Estimates, from a fitted model

ML-estimated highest optical mode frequency [cm⁻¹]
CoSiN2 | 951
Ag2MnSiS4 | 518
Sr2Fe0.97Te0.8455Hf0.0445O6 | 765
CsCaH6N3 | 3426
MnSn0.75Ru0.25B2O6 | 1294
S4SiZr | 581
ErH3 | 1523
La13Lu3O24 | 568
hexagonal IrAgRh2 [No. 187] | 226
Nb0.4Ta0.6Fe1.392Te3 | 272
Mn2Ni3As | 276
AlIn2F9 | 652
MoGeAs | 311
CaIr0.62Pt0.38O3 | 682
TbGa2Ru2 | 280
Ba0.72Sr0.28MoO4 | 901